Estimates for ideal, clean interfaces

[surrogate r2SCAN+rVV10] Fm-3m TiN(100) on P63/mmc Cd(10-11): work of separation (WoS) = 0.98 J/m²
[surrogate r2SCAN+rVV10] Fm3̄m AcH₂(111)/Immm Sr₂PdO₃(001) junction (remark: this method failed a lab check: work of separation): work of separation (WoS) = 1.01 J/m²
[surrogate r2SCAN+rVV10] P6₃/mmc Tl(101̄0)/P3̄m1 PdTe₂(0001) junction: work of separation (WoS) = 0.86 J/m²
[surrogate r2SCAN+rVV10] I4/mmm ZrAl₃(001)/I4̄2d CuAlTe₂(001) junction (remark: this method failed a lab check: work of separation): work of separation (WoS) = 1.39 J/m²
[surrogate r2SCAN+rVV10] Pnma BaSi₂O₅(100)/Fm3̄m SnTe(111) junction: work of separation (WoS) = 0.66 J/m²
[surrogate r2SCAN+rVV10] P-421c Pd4Se(110) on P42/n Zr3Ge(100): work of separation (WoS) = 4.78 J/m²
[surrogate r2SCAN+rVV10] P3̄m1 Sc₂C(0001)/P2₁/c Ca₃WO₆(101̄) junction (remark: this method failed a lab check: work of separation): work of separation (WoS) = 2.56 J/m²
[surrogate r2SCAN+rVV10] P4₂/mnm CrO₂(100)/I4₁/amd ScPO₄(100) junction (remark: this method failed a lab check: work of separation): work of separation (WoS) = 0.68 J/m²
[surrogate r2SCAN+rVV10] Fm3̄m NaCl(110)/R3m RbIO₃(112̄0) junction: work of separation (WoS) = 0.36 J/m²
[surrogate r2SCAN+rVV10] P4/mmm NbRu(110)/R3̄m KBiS₂(101̄4) junction (remark: this method failed a lab check: work of separation): work of separation (WoS) = 2.47 J/m²
[surrogate r2SCAN+rVV10] P6₃/mmc V₂AlC(0001)/Pm3̄m LaZn(111) junction: work of separation (WoS) = 3.03 J/m²
[surrogate r2SCAN+rVV10] Fm-3m ScB12(111) on P6322 Ni3N(0001): work of separation (WoS) = 5.57 J/m²
[surrogate r2SCAN+rVV10] R3̄m Sr₃P₂O₈(011̄2)/R3̄m Ca₂PI(101̄4) junction: work of separation (WoS) = 0.71 J/m²
[surrogate r2SCAN+rVV10] P6/mmm YCu5(10-10) on R-3 MgPdF6(0001) (remark: this method failed a lab check: work of separation): work of separation (WoS) = 6.95 J/m²
[surrogate r2SCAN+rVV10] P2₁/m MoTe₂(001)/Pa3̄ MgSe₂(110) junction (remark: this method failed a lab check: work of separation): work of separation (WoS) = 0.38 J/m²
[surrogate r2SCAN+rVV10] Fm3̄m Ca(111)/Pm3̄m TbHg(111) junction: work of separation (WoS) = 1.57 J/m²
[surrogate r2SCAN+rVV10] I-42d MgSiAs2(110) on I4/mmm Na2HgO2(001): work of separation (WoS) = 0.45 J/m²
[surrogate r2SCAN+rVV10] P4₂/nmc ZrO₂(001)/Fm3̄m CaF₂(110) junction: work of separation (WoS) = 0.99 J/m²
[surrogate r2SCAN+rVV10] R-3c Ti2O3(0001) on I4/mmm TiGa3(001): work of separation (WoS) = 2.01 J/m²
[surrogate r2SCAN+rVV10] Fm3̄m Pb(100)/Pm3̄n Nb₃Sn(100) junction: work of separation (WoS) = 2.12 J/m²
[surrogate r2SCAN+rVV10] Pm3̄m Ni₃Si(110)/I4/mmm NbGa₃(112) junction: work of separation (WoS) = 4.05 J/m²
[surrogate r2SCAN+rVV10] Ba(110)/Al-terminated aluminium diboride-structured AlB₂(0001) (remark: this method has passed no lab check, and failed one on pairs that react): interfacial cleavage energy = 1.49 J/m²
[surrogate r2SCAN+rVV10] P6₃/mmc Co(101̄0)/I4/mcm CuAl₂(101) junction: work of separation (WoS) = 3.41 J/m²
[surrogate r2SCAN+rVV10] P63/mmc BaNiO3(11-20) on P3121 BeF2(10-10): work of separation (WoS) = 1.46 J/m²
[surrogate r2SCAN+rVV10] P63/mmc Co(10-10) on R-3m HgIn(10-14): work of separation (WoS) = 2.3 J/m²
[surrogate r2SCAN+rVV10] P63/mmc Ti2InN(0001) on R-3m LaCuO2(11-20) (remark: this method failed a lab check: work of separation): work of separation (WoS) = 2.13 J/m²
[surrogate r2SCAN+rVV10] Cmcm YSi(010)/Fm3̄m Au(110) junction: work of separation (WoS) = 3.16 J/m²
[surrogate r2SCAN+rVV10] P6/mmm ScB₂(0001)/I4/mmm Pr₂O₂Te(103) junction (remark: this method failed a lab check: work of separation): work of separation (WoS) = 1.99 J/m²
[surrogate r2SCAN+rVV10] I-4 Zr3Te(101) on Fm-3m Li2O(111) (remark: this method failed a lab check: work of separation): work of separation (WoS) = 0.94 J/m²
[surrogate r2SCAN+rVV10] R3m BaTiO₃(112̄0)/Pm3̄m Mg₃NF₃(100) junction: work of separation (WoS) = 0.84 J/m²
[surrogate r2SCAN+rVV10] Fm3̄m Xe(111)/P6₃/mmc Li₃P(0001) junction: work of separation (WoS) = 0.18 J/m²
[surrogate r2SCAN+rVV10] Fm3̄m Ni(111)/Pm3̄m Mg₃NF₃(100) junction (remark: this method failed a lab check: work of separation): work of separation (WoS) = 1.32 J/m²